* Li$_2$Na$_3$PdS$_6$ (C2/m, #12): ML-r2SCAN shifted to the HSE06 gap estimated optical absorption onset relative to E$_g$ 0.188 eV
* Lu$_5$O$_{12}$Yb$_3$ (I2$_1$2$_1$2$_1$, #24): ML-r2SCAN and HSE06 max. longitudinal piezo voltage constant g 0 mV m/N